ML-r²SCAN+rVV10 gives I41/amd YPO4(110) on I-42d CdSnAs2(110) (remark: this method failed a lab check) an interfacial work of separation of 0.49 J m-2. ML-r²SCAN+rVV10 predicts that cation-ordered rock-salt lithium orthoniobate (110) deposited on trigonal tin diselenide (0001), lattice match 2 (remark: this method failed a lab check) has an interfacial work of separation of 0.31 J m-2. ML-r²SCAN+rVV10 predicts that pyrite-type platinum diarsenide (100) deposited on orthorhombic LaAsTe(101) (remark: this method failed a lab check) has an interfacial work of separation of 0.92 J m-2. ML-r²SCAN+rVV10 predicts that Fm-3m Rh2P(110) on P-4m2 Ga2AsP(112) [zincblende (110)], fit 3 (remark: this method failed a lab check) has an interfacial work of separation of 2.24 J m-2. ML-r²SCAN+rVV10 predicts that orthorhombic InGaN₂(100) [wurtzite (11-20)] deposited on half-Heusler TaRuSb(110) (remark: this method failed a lab check) has an interfacial work of separation of 2.46 J m-2. ML-r²SCAN+rVV10 gives P-421m BaTe3(100) on Fm-3m CeO2(111) (remark: this method failed a lab check) an interfacial work of separation of 0.40 J m-2. ML-r²SCAN+rVV10 predicts that δ-Ni₂Si(001) deposited on β-Zr₂N₂S(0001) (remark: this method failed a lab check) has an interfacial work of separation of 2.04 J m-2. ML-r²SCAN+rVV10 gives hexagonal tantalum disilicide (10-10) deposited on cubic cesium hydride (100), lattice match 4 (remark: this method failed a lab check) an interfacial work of separation of 1.18 J m-2. ML-r²SCAN+rVV10 gives body-centered tetragonal indium(101) deposited on fcc copper(100), lattice match 4 (remark: this method failed a lab check) an interfacial work of separation of 2.19 J m-2. ML-r²SCAN+rVV10 gives Pnnm NiSb2(110) on P63/mmc MoTe2(0001), fit 2 (remark: this method failed a lab check) an interfacial work of separation of 0.37 J m-2. ML-r²SCAN+rVV10 predicts that tetragonal PZT 50/50 (100) [perovskite (110)] deposited on trigonal silicon nitride (10-10) (remark: this method failed a lab check) has an interfacial work of separation of 3.29 J m-2. ML-r²SCAN+rVV10 predicts that orthorhombic disilicon dinitride oxide (110) deposited on hexagonal sodium phosphide (0001) (remark: this method failed a lab check) has an interfacial work of separation of 1.64 J m-2. ML-r²SCAN+rVV10 gives cubic RuGe(100) deposited on rhombohedral magnesium titanate (10-14) (remark: this method failed a lab check) an interfacial work of separation of 1.12 J m-2. ML-r²SCAN+rVV10 predicts that F-43m CdTe(100) on P63/mmc InGaO3(11-20) (remark: this method failed a lab check) has an interfacial work of separation of 0.81 J m-2. ML-r²SCAN+rVV10 gives cubic TiW(111) [bcc (111)] deposited on fcc copper(111), lattice match 4 (remark: this method failed a lab check) an interfacial work of separation of 3.59 J m-2. ML-r²SCAN+rVV10 gives monoclinic lutetium niobate (010) deposited on hexagonal molybdenum diselenide (0001) (remark: this method failed a lab check) an interfacial work of separation of 0.36 J m-2. ML-r²SCAN+rVV10 gives cubic TiRu(110) deposited on hexagonal tungsten mononitride (10-12), lattice match 2 (remark: this method failed a lab check) an interfacial work of separation of 5.06 J m-2. ML-r²SCAN+rVV10 predicts that hexagonal dihafnium sulfide (10-10) deposited on PuBr3-type dysprosium chloride (001), lattice match 2 (remark: this method failed a lab check) has an interfacial work of separation of 0.43 J m-2. ML-r²SCAN+rVV10 predicts that hexagonal magnesium(0001) deposited on orthorhombic TcP₃(100) (remark: this method failed a lab check) has an interfacial work of separation of 1.80 J m-2. ML-r²SCAN+rVV10 predicts that PbFCl-type neodymium oxychloride (001) deposited on hexagonal tungsten carbide (10-10) (remark: this method failed a lab check) has an interfacial work of separation of 0.37 J m-2. ML-r²SCAN+rVV10 gives P63/mmc MnSb(10-10) on P4/nmm BaHI(001) (remark: this method failed a lab check) an interfacial work of separation of 0.21 J m-2. ML-r²SCAN+rVV10 predicts that bcc niobium(111) deposited on D022 NbGa₃(112) (remark: this method failed a lab check) has an interfacial work of separation of 3.60 J m-2. ML-r²SCAN+rVV10 gives orthorhombic germanium monosulfide (001) deposited on hexagonal gallium nitride (11-20) (remark: this method failed a lab check) an interfacial work of separation of 0.86 J m-2. ML-r²SCAN+rVV10 predicts that C15 YNi₂(110) deposited on monoclinic hafnium oxide (111) (remark: this method failed a lab check) has an interfacial work of separation of 1.99 J m-2. ML-r²SCAN+rVV10 predicts that trigonal hafnium disulfide (0001) deposited on hexagonal copper scandium oxide (10-10) (remark: this method failed a lab check) has an interfacial work of separation of 0.39 J m-2. ML-r²SCAN+rVV10 gives cubic BaMoO₃(111) deposited on trigonal Sb₂Te(0001) (remark: this method failed a lab check) an interfacial work of separation of 1.59 J m-2. ML-r²SCAN+rVV10 predicts that cubic scandium monosulfide (100) deposited on hexagonal zinc oxide (11-20) (remark: this method failed a lab check) has an interfacial work of separation of 1.77 J m-2. ML-r²SCAN+rVV10 predicts that hexagonal carbon(0001) deposited on orthorhombic Si₂CN₄(100) (remark: this method failed a lab check) has an interfacial work of separation of 0.21 J m-2. ML-r²SCAN+rVV10 predicts that tetragonal copper tungsten sulfide (001) deposited on trigonal zirconium diselenide (0001) (remark: this method failed a lab check) has an interfacial work of separation of 0.26 J m-2. ML-r²SCAN+rVV10 gives tetragonal titanium diantimonide (101) deposited on CaFe2O4-type strontium yttrium oxide (001) (remark: this method failed a lab check) an interfacial work of separation of 1.13 J m-2. ML-r²SCAN+rVV10 predicts that trigonal lanthanum oxide (01-11) deposited on hexagonal beryllium oxide (0001)B, lattice match 2 (remark: this method failed a lab check) has an interfacial work of separation of 1.75 J m-2. ML-r²SCAN+rVV10 gives tetragonal cobalt distannide (101) deposited on cubic lutetium oxide (100) (remark: this method failed a lab check) an interfacial work of separation of 1.21 J m-2.